compound, symmetry, system, functional, remark, result
hexagonal AlTa2, P6/mmm, "neutral aluminum-site vacancy (VAl), μ_Al at the Al-rich limit", ML-r2SCAN, -, formation enthalpy 2.85 eV
"amorphous silicon aluminum magnesium oxide (Al/(Si+Al+Mg) = 0.25, Mg/(Si+Al+Mg) = 0.07)", -, -, ML-r2SCAN+rVV10, a learned potential made the glass, formation energy relative to the pure elements -3.01 eV per atom
trigonal LaScNb6O12, P-31m, "niobium-site vacancy (VNb), at the allowed chemical potentials that minimize its formation energy", ML-r2SCAN with HSE06 band edges, further charges may be stable, defect formation energy at mid-gap 2.60 eV
tetragonal SrBe2N2, I4/mcm, (0 0 1)-oriented surface, ML-r2SCAN, -, ionization energy 1.39 eV
amorphous Si57Al34Ge9 oxide, -, -, ML-r2SCAN, a learned potential made the glass, static dielectric constant 5.03
"amorphous indium gallium tungsten tin oxide (Ga/(In+Ga+W+Sn) = 0.13, W/(In+Ga+W+Sn) = 0.09, Sn/(In+Ga+W+Sn) = 0.08)", -, -, ML-r2SCAN+rVV10, a learned potential made the glass, formation energy relative to the pure elements -1.86 eV per atom
cubic Ta2Mn4Fe3Ge7, Fm-3m, (3 3 1)-oriented surface, ML-r2SCAN, -, HCOO adsorption energy (r2SCAN) -2.69 eV
orthorhombic Hf3FeP, Cmcm, (1 3 0)-oriented surface, ML-r2SCAN, -, WF 4.02 eV
monoclinic VAs2O6, P21, "sulfur-on-arsenic substitution (S_As), at the allowed chemical potentials that minimize its formation energy", ML-r2SCAN with HSE06 band edges, further charges may be stable, defect formation energy at mid-gap 0.90 eV
C13H14F2N6O2, P-1, "(1-11) surface, from the bulk band edges", ML-r2SCAN, -, ionization energy 5.99 eV
monoclinic Ca2TaN3, C2/c, nitrogen-site vacancy (VN), ML-r2SCAN with HSE06 band edges, further charges may be stable, (-1/0) thermodynamic transition level above the valence band edge 2.97 eV
BaHfN2, P4/nmm, (001) surface, ML-r2SCAN+rVV10, -, ionization energy 2.15 eV
trigonal Li2TcF6, P-31m, "(2-1-11)-oriented surface, from the bulk band edges", ML-r2SCAN, -, ionization energy 8.11 eV
orthorhombic Ca2AgBiS4, Fmm2, (0 1 0)-oriented surface, ML-r2SCAN+rVV10, -, ionization energy 4.81 eV
Hf2Au/6H-SiC(0001) interface, -, -, ML-r2SCAN with HSE06 band edges, this method failed a lab check, n-type Schottky barrier 0.95 eV
orthorhombic Nb2Pt3, Immm, "neutral niobium-site vacancy (VNb), μ_Nb at the Nb-rich limit", ML-r2SCAN, -, formation enthalpy 2.79 eV
TiN(001) in contact with Si2N2O(010), -, -, ML-r2SCAN+rVV10, this method failed a lab check, interfacial work of separation 1.77 J/m²
NiAl(110) in contact with CaSnO3(001), -, -, ML-r2SCAN+rVV10, this method failed a lab check, interfacial work of separation 2.05 J/m²
rhombohedral KNiVO4, R-3, -, ML-r2SCAN+U, -, bulk modulus B 63 GPa
"amorphous LuLaAlON (19.3 at.% Lu, 18 at.% La, 5.6 at.% Al, 42.9 at.% O and 14.3 at.% N)", -, -, ML-r2SCAN+rVV10, a learned potential made the glass, gravimetric density 7.28 g cm⁻³
hexagonal Li6LaAs3, P63mc, interstitial lithium (Li_i), ML-DD-RSH-CAM, further charges may be stable, (0/+1) thermodynamic transition level above the valence band edge 1.26 eV
monoclinic Ca3Al2Sb4, C2/c, antimony-site vacancy (VSb), ML-r2SCAN with HSE06 band edges, further charges may be stable, (-1/0) thermodynamic transition level above the valence band edge 0.57 eV
cubic Si(100)/trigonal InSiTe3(0001) stack, -, -, ML-r2SCAN+rVV10, this method failed a lab check, interfacial work of separation 0.83 J/m²
BaSm2NiO5, Immm, "(011) surface, from the bulk band edges", ML-r2SCAN+U, 4f levels left out, ionization energy 3.05 eV
tetragonal BaTiO3(100)/monoclinic Zn3Mo2O9(10-2) interface, -, -, ML-r2SCAN+rVV10 with HSE06 band edges, -, band offset VBM(BaTiO3) − VBM(Zn3Mo2O9) 0.24 eV
tetragonal InGaSb2(100) [zincblende (110)]/cubic KCl(100) interface, -, -, ML-r2SCAN+rVV10 with HSE06 band edges, -, band offset VBM(InGaSb2) − VBM(KCl) 3.50 eV
monoclinic Sc2H2BrCl3, C2, -, ML-r2SCAN+rVV10, -, CBM effective mass 3.7 m0
orthorhombic NbV2Fe3O12, Pmn21, -, ML-HSE06, -, electronic dielectric constant 4.96
triclinic Sr3Mg2Mo4O16, P-1, -, ML-r2SCAN+U, -, enthalpy of formation -2.59 eV per atom
Ga(010) in contact with Ti-terminated PbTiO3(100), -, -, ML-r2SCAN+rVV10, this method failed a lab check, interfacial work of separation 0.83 J/m²
Dy2RuAl, R-3m, (01-12) surface, ML-r2SCAN, -, WF 2.98 eV
Na2Ca2Be2Si3O11, Imma, -, ML-HSE06, -, electronic dielectric constant 2.64